Estimates from a network trained on simulations for real and hypothetical materials

Crystal & Symmetry & Case & Functional & Percent of heat-carrying phonon scattering due to four-phonon processes \\
\hline
hexagonal Lu$_5$V$_3$O$_{13}$ & #176 & absolute temperature 300 K & ML-DFT (r2SCAN) & 6.4 \\